Machine-learning estimates, not calculations

According to surrogate r2SCAN+rVV10, Pm-3m Ni3Si(110) on R-3m RbDyO2(10-14) (remark: this method failed a lab check: work of separation) has a work of separation (WoS) of 1.8 J/m².